Estimates, from a fitted model

Columns: ML-estimated formation enthalpy [eV/atom]; ML-estimated atomic volume [Å³/atom]; ML-estimated melting point [K]
Cs$_3$Na(WO$_4$)$_2$ = -2.3, 20.5, 1118
BaZn3Se4 = -1.2, 25.2, 1453
BiSeH = -0.10, 21.5, 621
Si$_3$As$_4$ = -0.12, 22.0, 1142
EuMnS3 [Pnma] = -1.5, 20.4, 1422
TaI5 = -0.47, 38.6, 659
K6W11O36 = -2.3, 14.31, 1338
Ca$_4$Al$_3$NdO$_{10}$ = -3.5, 12.97, 1970